Properties predicted by machine learning for materials that may not exist.

CuNi3Mg3 (space group Cmcm, #63) by ML-r2SCAN → imaginary part of the interband dielectric function at 1.5 eV 20
Cr2YSiC (space group Cmcm, #63) by ML-r2SCAN → imaginary part of the interband dielectric function at 1.5 eV 23
YPd4Sn2 (space group I4/mcm) by ML-r2SCAN → imaginary part of the interband dielectric function at 1.5 eV 17
CaPtAu4 (space group Amm2) by ML-r2SCAN → imaginary part of the interband dielectric function at 1.5 eV 25
NiAl2S2 (space group P6_3/mmc, #194) by ML-r2SCAN+rVV10 → imaginary part of the interband dielectric function at 1.5 eV 7
Ba3CrGe3Ru2 (space group F-43m, #216) by ML-r2SCAN → imaginary part of the interband dielectric function at 1.5 eV 16
Ba3Rh2Sn4 (space group C2/m) by ML-r2SCAN → imaginary part of the interband dielectric function at 1.5 eV 16
Sc2HfPt2 (space group Cmmm) by ML-r2SCAN → imaginary part of the interband dielectric function at 1.5 eV 22
InCaSe (space group C2/m, #12) by ML-r2SCAN → imaginary part of the interband dielectric function at 1.5 eV 9
CaCu4Y3 (space group R-3m, #166) by ML-r2SCAN → imaginary part of the interband dielectric function at 1.5 eV 7
Co2SiB2 (space group Cmmm, #65) by ML-r2SCAN → imaginary part of the interband dielectric function at 1.5 eV 19
Mg5GePt6 (space group Immm, #71) by ML-r2SCAN → imaginary part of the interband dielectric function at 1.5 eV 19
W2RhSn8V13Zr2 (space group I4/mmm, #139) by ML-r2SCAN → imaginary part of the interband dielectric function at 1.5 eV 29
Ca2TaGeOs2Pd3 (space group R-3m) by ML-r2SCAN → imaginary part of the interband dielectric function at 1.5 eV 24
CrMnSi2 (space group P4/nmm) by ML-r2SCAN → imaginary part of the interband dielectric function at 1.5 eV 25
Zn6Sc10Zr2Cs9Sb12 (space group Amm2, #38) by ML-r2SCAN+rVV10 → imaginary part of the interband dielectric function at 1.5 eV 8
SrSbAl (space group C222) by ML-r2SCAN → imaginary part of the interband dielectric function at 1.5 eV 7
InIr4Y3 (space group P4/mmm, #123) by ML-r2SCAN → imaginary part of the interband dielectric function at 1.5 eV 24
Y4SbPS2 (space group P2/m, #10) by ML-r2SCAN → imaginary part of the interband dielectric function at 1.5 eV 3.4
PdTiY2N (space group P4/mmm, #123) by ML-r2SCAN → imaginary part of the interband dielectric function at 1.5 eV 17
RhPt2La2 (space group Immm, #71) by ML-r2SCAN → imaginary part of the interband dielectric function at 1.5 eV 23
In9Nb3Mn4 (space group P4/mmm, #123) by ML-r2SCAN → imaginary part of the interband dielectric function at 1.5 eV 26
BeMg3La4 (space group P1, #1) by ML-r2SCAN → imaginary part of the interband dielectric function at 1.5 eV 29
TiScMgY (space group C2/m, #12) by ML-r2SCAN → imaginary part of the interband dielectric function at 1.5 eV 27
MgAl5Sr6 (space group Cmmm, #65) by ML-r2SCAN → imaginary part of the interband dielectric function at 1.5 eV 18
Ni4VTi5 (space group P4/mmm, #123) by ML-r2SCAN → imaginary part of the interband dielectric function at 1.5 eV 21
TaTiN (space group P4/nmm, #129) by ML-r2SCAN → imaginary part of the interband dielectric function at 1.5 eV 24
AuPt2Mo (space group R3m, #160) by ML-r2SCAN → imaginary part of the interband dielectric function at 1.5 eV 31
SnRu2AuP (space group I4mm, #107) by ML-r2SCAN → imaginary part of the interband dielectric function at 1.5 eV 21
Sn9V12La10P3 (space group P6_3/mcm, #193) by ML-r2SCAN → imaginary part of the interband dielectric function at 1.5 eV 22
Ca2TiZn9 (space group P4/mmm) by ML-r2SCAN → imaginary part of the interband dielectric function at 1.5 eV 30
ScZrPt (space group Fmmm) by ML-r2SCAN → imaginary part of the interband dielectric function at 1.5 eV 28